# Machine-learning estimates for possibly hypothetical materials (not first-principles results)

[ML-DFT-r2SCAN] MgIn5Ga2 [I4/mmm]: reflectance (650 nm) = 90.0 %
[ML-DFT-r2SCAN] Ba2LaPd9 [P63/mmc, no. 194]: resistivity times mean free path = 30.0 ×10⁻¹⁶ Ω m²